Approximate values from a learned model for materials that may not exist (not simulated directly)

Ga₇Sr₈MoO₃₂ in C2, No. 5 by ML-r2SCAN meta-GGA → magnetic moment 0.011 μB/atom
RaCr₂Si₂GeAsO₁₂ in I4/m, No. 87 by ML-HSE06 hybrid DFT → high-frequency polarizability α_∞ 25.0 Å³ per formula unit
IrCuP in Pnma, No. 62 by ML-r2SCAN meta-GGA → cohesive energy 5.05 eV per atom
Sc4Al2Ir3Rh7 in I4/mmm by ML-r2SCAN meta-GGA → lowest plasma frequency ω_p 3.17 eV